Values estimated by a neural network for possibly hypothetical materials (not simulated directly):

| Compound | Symmetry | Case | Functional | Remark | Result |
|---|---|---|---|---|---|
| orthorhombic AlGaLa4O | Cmcm | - | ML-r2SCAN | - | reflectance (dip in reflectance) 47.6 % |
| K2Ag4Au3F16 | P21 | - | ML-r2SCAN | - | formation energy with spin-orbit coupling -1.56 eV/atom |
| triclinic C12H14BrN3 | P-1 | - | ML-r2SCAN+rVV10 | - | electron density of states mass 6.6 m_e |
| tetragonal CuSiZr4 | P4/mcc | - | ML-r2SCAN | - | interband ε2 (1.5 eV) 26.1 |
| SrBaMgSbP | Cmc21 | - | ML-r2SCAN+rVV10 and r2SCAN | - | largest longitudinal g 95 mV m/N |
| B | R-3m | Al on B's site, in the growth that favours it most | ML-r2SCAN with HSE06 band edges | further charges may be stable | formation energy with Fermi level at valence band top (charge +2) 2.85 eV |
| monoclinic C4H12Hf4O6 | C2/c | - | ML-r2SCAN+rVV10 shifted to the HSE06 gap | - | Abbe number 39.0 |
| rhombohedral Ag2AlCu4Ga | R-3m | - | ML-r2SCAN | - | permittivity at 633 nm (ε1) -10.9 |